Estimates only: a machine-learned model predicted what each named method would give, and no value below is a calculation or measurement. Some random noise has been added.

ML-r²SCAN+rVV10 predicts the relaxed adhesion energy (work per area to split the interface, minimized over which surface keeps the impurity) for W(110) deposited over 1/2 ML of B on PtCoO2(11-20) (remark: this method has passed no lab check, and failed one on pairs that react) to be 3.8 J m-2.
The short answer is that the ML-r²SCAN+rVV10 relaxed separation work (lower of the values for leaving the impurity on the film or on the substrate) for the Ag(111)/Ta-terminated ε-TaN-type TaN(0001) interface with 3.2 O atoms per square nanometre (remark: this method has passed no lab check, and failed one on pairs that react) is 2.0 J m-2.
When the interface between Bi(0001) and TiSi(210) containing 9.6 atoms/nm² of H (remark: this method has passed no lab check, and failed one on pairs that react) is treated with ML-r²SCAN+rVV10, the relaxed work of separation is 0.5 J m-2.
We report the ML-r²SCAN+rVV10 separation energy per unit area (after relaxation, impurity kept on the side that minimizes the energy) for Sc(0001) on W2C(111) with 1.2e15 atoms/cm² of Cr between them (remark: this method has passed no lab check, and failed one on pairs that react) as about 4.1 J m-2.
We consider an overlayer of Bi(0001) on PtSi(111) with Al at a coverage of 1.86 ML at the buried interface (remark: not checked against measurements), for which the ML-r2SCAN relaxed separation work is 0.67 J m-2.
The ML-r²SCAN+rVV10 result for the relaxed separation work of Mo(110) deposited over F at a dose of 1.2e15 cm^-2 on CaO(110) (remark: this method failed a lab check: a work of adhesion's change between two substrates) is 1.8 J m-2.
For the Cd(0001)/ReB2(10-10) interface after the addition of H at 11.1 atoms per nm² (remark: not checked against measurements), we find the ML-r2SCAN interfacial work of separation (both surfaces relaxed, impurity retained by the one that binds it more strongly) to be about 0.6 J m-2.
Checked the ML-r2SCAN film-substrate work of separation (including relaxation, with the impurity remaining on the surface where it is more stable) for the Y(0001)/MoB(112) junction incorporating 13.9 atoms/nm² of N (remark: not checked against measurements) and got 2.09 J m-2.
In ML-r2SCAN, the relaxed separation energy per unit area associated with the NiAl(110)/rock salt-type TaN(110) stack with 1.1e15 Cl atoms per square centimetre between the layers (remark: not checked against measurements) is 1.3 J m-2.
If ML-r²SCAN+rVV10 is used for the Re(0001)/AlN(11-20) boundary decorated with S at a coverage of 0.62 ML (remark: this method failed its lab check), the resulting relaxed adhesion energy (work per area to split the interface, minimized over which surface keeps the impurity) is 0.6 J m-2.
The ML-r2SCAN data give the work of separation (relaxed, with the impurity staying on whichever surface gives the lower energy) for a layer of Bi(0001) on a substrate of CoSi2(110) with 9.2 atoms of N per square nanometre sandwiched between them (remark: not checked against measurements) as 0.59 J m-2.
The ML-r2SCAN result for the work of separation (relaxed separated slabs minus the joined interface, per unit area, with the impurity on its preferred side) of an interface holding C at an areal density of 2.9 nm^-2 between TiAl(101) and Ti-terminated Ti2SnC(0001) (remark: not checked against measurements) is about 4.2 J m-2.
If ML-r²SCAN+rVV10 is used for Cu(001) deposited over 13.7 atoms/nm² of N on TaN-terminated Ta2N(-12-11) (remark: this method has passed no lab check, and failed one on pairs that react), the resulting interfacial work of separation is about 1.27 J m-2.
In the ML-r2SCAN description of the Co(0001)/TiO2-terminated SrTiO3(001) interface with H at a dose of 5.3e14 cm^-2 (remark: not checked against measurements), the work of adhesion (energy per area to part the interface into relaxed surfaces, leaving the impurity where the energy is lower) is 1.0 J m-2.
The entry for the Ba(110)/B-terminated VB2(0001) junction incorporating N at a dose of 2.0e14 cm^-2 (remark: this method has passed no lab check, and failed one on pairs that react) records the ML-r²SCAN+rVV10 relaxed film-substrate work of separation as 2.39 J m-2.
If ML-r²SCAN+rVV10 is used for an overlayer of Ir(001) on ZrSiO4(100) with 5.1 S atoms per square nanometre at the buried interface (remark: this method failed a lab check: a work of adhesion's change between two substrates), the resulting relaxed interfacial work of separation is 0.4 J m-2.
The entry for an overlayer of Pt3Sn(111) on AlF3(01-12) with B at 11.1 atoms per nm² at the buried interface (remark: not checked against measurements) records the ML-r2SCAN relaxed separation work as 0.3 J m-2.
